Estimates, from a fitted model

Summary
Ho3Ti intermetallic
ML-estimated fusion temperature: 1467 K